ML-DFT-r2SCAN predicts that the (102) surface of Gd3AsO7 (space group Pnma) has a γ$_{surf}$ of 1.06 J/m².
ML-DFT-r2SCAN gives Ba$_{4}$N$_{8}$ZnZr$_{3}$ (space group No. 166) a modulus of rigidity of 61 GPa.
ML-DFT-HSE06 predicts that O$_{6}$PbTi$_{2}$(201) surface (space group No. 60) (from the bulk band edges) has an ionization potential of 8.42 eV.
ML-DFT-r2SCAN gives crystalline Mo3VC4 on amorphous HfO2 (remark: a learned potential made the glass) a work per unit area to separate the interface without relaxation of 1.27 J/m².
ML-DFT-r2SCAN predicts that ErKO$_{12}$P$_{4}$ (space group No. 4) has an electronic part of the relative permittivity (ε$_{el}$) of 2.55.
ML-r²SCAN+rVV10 gives CaMgZnP2 (space group P2/m) (remark: without LO-TO splitting) a top zone-centre optical mode of 356 cm-1.
ML-DFT-r2SCAN gives crystalline Mo$_{3}$YC$_{4}$/a-Al$_{2}$O$_{3}$ (remark: a learned potential made the glass) a work per unit area to separate the interface without relaxation of 2.09 J/m².
ML-r²SCAN+rVV10 with HSE06 band edges predicts that monolayer WSSe (S side down) on Au(110) (remark: this method failed a lab check) has an n-type Schottky barrier of 0.48 eV.